Neural-network predictions (not calculations).

When ordered Hf₀.₅Zr₀.₅O₂ (I-4m2) is calculated with ML-DFT-r2SCAN, the static permittivity is 16.4.
We ran ML-r2SCAN and r2SCAN+rVV10 on Rb₂(OH)F (P2₁/m) and found that its static permittivity is 6.30.